Estimated by a model fitted to DFT

compound & space group & case & functional & remark & (+1/0) charge transition level above the VBM [eV] \\
\hline
3C-SiC & F-43m & Ga on C's site next to interstitial Co & ML-predicted hybrid DFT (HSE06) & shallow levels aren't counted & 1.34 \\